## Ca2Mg4ReNi3 [I4/mmm]
ML-DFT (r2SCAN) results
plasma frequency: 3.33 eV

## PuO2 [Fd-3m]
ML-DFT (r2SCAN) results
plasma frequency: 1.15 eV

## Sr2Mg17Al5Rh2Au3 [P-3m1]
ML-DFT (r2SCAN) results
plasma frequency: 3.71 eV

## rhombohedral Pt$_{3}$P$_{4}$ [R$\bar{3}$m]
ML-DFT (r2SCAN) results
Drude plasma frequency calculated with r2SCAN: 4.25 eV

## monoclinic IrGaTi$_{4}$ [C2/m]
ML-DFT (r2SCAN) results
plasma frequency: 3.17 eV

## trigonal Rh$_{2}$In$_{2}$CdAl$_{4}$Ba$_{2}$ [P$\bar{3}$m1]
ML-r2SCAN, from the Fermi surface results
mean intraband plasma frequency: 3.93 eV

## NbRh4Ga3 [R-3m]
ML-DFT (r2SCAN) results
plasma frequency: 3.24 eV

## tetragonal Al$_{2}$BaGe [P4mm]
ML-DFT (r2SCAN) results
plasma frequency: 2.90 eV

## orthorhombic Ta$_{3}$Ge$_{3}$Te$_{4}$Pt$_{4}$ [Imm2]
ML-DFT (r2SCAN) results
plasma frequency: 2.19 eV

## orthorhombic ordered Sr$_{1.5}$Ca$_{1.5}$GaSiB$_{9}$ [Immm]
ML-DFT (r2SCAN) results
plasma frequency: 3.23 eV

## hexagonal Ti$_{4}$GeInO$_{2}$ [P$\bar{6}$m2]
ML-DFT (r2SCAN) results
plasma frequency: 3.37 eV

## Hf2Ni9Ge [P4/mmm]
ML-DFT (r2SCAN) results
plasma frequency: 1.96 eV

## orthorhombic Rh$_{3}$PtAl$_{6}$Ba$_{8}$ [Immm]
ML-DFT (r2SCAN) results
plasma frequency: 1.99 eV

## tetragonal Mg$_{7}$PPt$_{14}$PbAu$_{7}$ [P4/mmm]
ML-DFT (r2SCAN) results
plasma frequency: 4.25 eV

## rhombohedral Fe$_{8}$ZrY$_{3}$ [R3m]
ML-DFT (r2SCAN) results
plasma frequency: 2.83 eV

## Mn2CoH6 [C2/c]
ML-DFT (r2SCAN) results
plasma frequency: 1.62 eV